# Output of a DFT surrogate

CsTaSe3 [#36] was studied in ML-r²SCAN+rVV10, from the Fermi surface, where its ⟨ω_p⟩ equals 0.40 eV.
Within ML-DD-RSH-CAM, a Nb_Zr center in Zr3Sn2Se8 [#12] (remark: further charges may be stable) is found to have a transition level ε(+/0) measured from the VBM of 0.45 eV.
the InAs/InxAl1−xAs (x = 0.3125) heterojunction on GaSb(001) was studied in ML-HSE06 + SOC (remark: this method failed a lab check), where its VBO (first layer relative to the second layer) equals 0.09 eV.
Within ML-PBEsol + SOC, Pr4Ni25 [#191] is found to have an electrical resistivity at 300 K of 24.3 μΩ cm.
Within ML-r²SCAN with HSE06 band edges, a V_S center in CuMg2ClS4 [#121] (growth conditions most conducive to defect formation) (remark: further charges may be stable) is found to have a defect formation energy E^f for a mid-gap Fermi level of 0.97 eV.
Within ML-r²SCAN+rVV10, the (201) surface of Ga6Co6AgSn4 [P21/m] is found to have a γ_surf of 1.27 J m-2.
Pu2ZnSi3 [#194] was studied in ML-r2SCAN, where its bulk modulus B equals 88 GPa.
amorphous (SrO)0.94(GeO2)0.06 was studied in ML-r²SCAN+rVV10 (remark: a learned potential made the glass), where its energy of formation from the elements equals -2.85 eV per atom.
Bi2CrS4 [P3] was studied in ML-r²SCAN+rVV10, where its ħω_p equals 1.07 eV.
Within ML-r²SCAN+rVV10, Li6PbZnGa4F24 [#2] is found to have an E_f of -2.91 eV per atom.
Within ML-r2SCAN, Zr3Sc2PdN6F4 [Cmcm] is found to have a bulk modulus B of 163 GPa.
the (112) Ca2CrWO6 surface [#87] was studied in ML-r2SCAN, where its WF equals 3.86 eV.
Within ML-r2SCAN, AlCu7SiF13 [#129] is found to have an estimated band gap of 0.00 eV.
Ti4MnLa [Pmmn] was studied in ML-r2SCAN, where its modulus of elasticity in shear equals 36.1 GPa.
Ru and Ta on each other's sites in Ta3RuSn2C [Fd-3m] (charge: 0) was studied in ML-r2SCAN, where its formation energy of a close antisite pair equals 1.65 eV.
Within ML-r2SCAN, TaMn2NbAu4 [#12] is found to have a ħω_p of 3.66 eV.